ML estimates (not simulated directly)

crystal  space group  system  method  remark  result
amorphous indium-tin-selenium (11 at.% In, 9 at.% Sn and 80 at.% Se)  -  -  ML-r2SCAN+rVV10  a learned potential made the glass  Young's modulus 19.2 GPa
CuGaS$_{2}$(110)/BeTe(110)  -  -  ML-r2SCAN+rVV10  this method failed a lab check  ideal work of separation (W$_{sep}$) 0.85 J/m2
a-Si$_{33.1}$Y$_{7.8}$O$_{21.9}$N$_{37.3}$  -  -  ML-r2SCAN+rVV10  a learned potential made the glass  ρ 3.40 g/cc
La4CoSn2  C2/m  -  ML-r2SCAN meta-GGA  -  electron-phonon resistivity at 300 K 220 uOhm cm
Sr2SnTe3  P-3m1  -  ML-r2SCAN+rVV10  -  ΔH$_{f}$ -1.42 eV per atom
Hg$_{2}$As$_{3}$Cl  No. 15  -  ML-r2SCAN meta-GGA  -  static relative permittivity 20.5
Ac$_{2}$MgHfSe$_{6}$ (actinium magnesium hafnium selenide)  No. 14  (10$\bar{1}$) slab  ML-r2SCAN+rVV10  -  E$_{surf}$ 0.78 J/m2
amorphous boron-phosphorus (41 at.% B and 59 at.% P, mass density 2.458 g cm⁻³)  -  -  ML-r2SCAN+rVV10  a learned potential made the glass  formation energy 0.07 eV per atom